A fitted model's guesses for possibly hypothetical materials.

With ML-r²SCAN+rVV10, we obtain for Ce(001)/monazite-structured LaPO4(010) (remark: this method failed a lab check) a contact angle of 109 degrees.
With ML-r²SCAN shifted to the HSE06 gap, we obtain for K2Zr3Zn3Te6Au6Se7 (C2/m) an efficiency of an ideal solar cell 0.5 μm thick by direct absorption of 24 %.
With ML-r2SCAN, we obtain for Mg3Pd4Zn (P4/mmm) a rms Fermi velocity of 9 ×10⁵ m/s.
Calculations on Zn2AgAu4Al (R-3m) with ML-r2SCAN yield a hydrostatic bulk modulus of 130 GPa.